crystal, space group, theory, static k value
AlCr3VS8, No. 160, ML-PBEsol+U, 13.9
SrB4O7 (strontium tetraborate), No. 31, ML-r²SCAN, 9.0
La2Gd2Pd2HfO10, No. 14, "ML-r²SCAN+U, with HSE06's ε∞", 22.7
PbZn31S32, P-43m, ML-r²SCAN and r²SCAN+rVV10, 9.3
Li2ZnGeO4 (lithium zinc germanate), No. 31, ML-r²SCAN, 6.7
Cs9Os4O21, No. 1, ML-r²SCAN, 7.5
In2Cu4B4O13, No. 99, "ML-r²SCAN+U, with HSE06's ε∞", 7.5
Cs2YNpSe4, No. 10, ML-r²SCAN and r²SCAN+rVV10, 12.7
Rb2YCuAg2Te4, No. 3, ML-r²SCAN and r²SCAN+rVV10, 10.8
Nd6In4Pb2S6O9, No. 15, ML-r²SCAN and HSE06, 32.9
CaZn(ReO3)2, P-1, ML-r²SCAN and r²SCAN+rVV10, 15.9
Ag3NbO4, No. 215, ML-r²SCAN and r²SCAN+rVV10, 7.9
NaNiVO4, No. 74, ML-PBE0, 9.5
SrCdOS, No. 186, ML-r²SCAN, 10.4
Cu2NiTiO4, No. 12, ML-r²SCAN+U and HSE06, 20.1
ZrZnFeAg2S5, No. 2, ML-r²SCAN and HSE06, 16.2
Rb3CuO2F2, No. 71, ML-r²SCAN and r²SCAN+rVV10, 6.16
ZnFeGaO4, No. 74, ML-r²SCAN+U and HSE06, 13.0
CuZn14NiO16, No. 123, ML-r²SCAN+U and HSE06, 16.7
CeSiO4, I41/amd, ML-HSE, 17.0
Ba2Fe2O5 (dibarium ferrite), No. 74, ML-r²SCAN+U and HSE06, 23.9
AlNb3O9, No. 188, ML-r²SCANh, 6.7
Na3SbO, No. 58, ML-r²SCAN, 11.8
MnW(SbO4)2, No. 11, ML-r²SCAN+U and HSE06, 24.9
La3BPb3Au2O13, No. 2, ML-r²SCAN, 18.3
Na2TiN2, No. 164, ML-r²SCAN, 43.6
NaTlRe2O8, No. 1, ML-r²SCAN, 7.8
CsNb2PSe10, No. 7, ML-HSEsol, 8.9
Mn3Cu3H2F10, No. 146, ML-r²SCAN+U and HSE06, 8.6
AgPrSe2, No. 166, ML-r²SCAN and r²SCAN+rVV10, 19.0
BaGe2NbN5, No. 4, ML-r²SCAN, 16.4
Cs2B2O(PO4)2, No. 2, ML-r²SCAN, 5.75